Predictions of a model fitted to DFT for materials that may not exist (not calculations):

Formula & Space group & System & Functional & WF [eV] \\
\hline
Sc3GaN & Pm-3m & (110) surface & ML-PBEsol & 2.7 \\